Machine-learning estimates for known or invented materials (not simulated directly):

Compound	Functional	Remark	Density [g/cm³]
amorphous Ge20Te73Se7	ML-r2SCAN+rVV10	a learned potential made the glass	5.35